1. HSSc [No. 105]: ML-r2SCAN+rVV10 mean κ_lat at 300 K with no phonon–isotope scattering (r2SCAN phonon BTE) 20.4 W/(m·K)
2. As2Mo3Nb3Se15Si3 [No. 2], temperature: 300: ML-r2SCAN+rVV10 mean κ_lat at 300 K with no phonon–isotope scattering (r2SCAN phonon BTE) 10.9 W/(m·K)
3. Ga5Li3Na2S4Te6 [No. 43], temperature: 300: ML-r2SCAN+rVV10 mean κ_lat at 300 K with no phonon–isotope scattering (r2SCAN phonon BTE) 0.98 W/(m·K)
4. AlRbS2 [No. 166], temp. 300 K: ML-r2SCAN lattice thermal conductivity without isotope scattering 4.7 W/(m·K)
5. BaCaGeSb2 [No. 31]: ML-r2SCAN+rVV10 mean κ_lat at 300 K with no phonon–isotope scattering (r2SCAN phonon BTE) 0.95 W/(m·K)
6. AlGa2O6Y [No. 15], temp. 300 K: ML-r2SCAN lattice thermal conductivity without isotope scattering 8.2 W/(m·K)
7. SrEuPbI6 [P6322], at 300 K: ML-r2SCAN+rVV10 lattice thermal conductivity without isotope scattering 0.48 W/(m·K)
8. TcSe3Br [Pc], temperature: 300: ML-r2SCAN+rVV10 mean κ_lat at 300 K with no phonon–isotope scattering (r2SCAN phonon BTE) 1.97 W/(m·K)
9. half-Heusler PtSnZr, temp. 300 K: ML-r2SCAN lattice thermal conductivity without isotope scattering 16.8 W/(m·K)
10. Al2InN3 [No. 2]: ML-r2SCAN mean κ_lat at 300 K with no phonon–isotope scattering (r2SCAN phonon BTE) 51 W/(m·K)
11. Sb4SiTe8 [No. 15], temp. 300 K: ML-r2SCAN+rVV10 lattice thermal conductivity without isotope scattering 0.67 W/(m·K)
12. GaO6PSr2 [No. 225], temp. 300 K: ML-r2SCAN+U lattice thermal conductivity without isotope scattering 8.8 W/(m·K)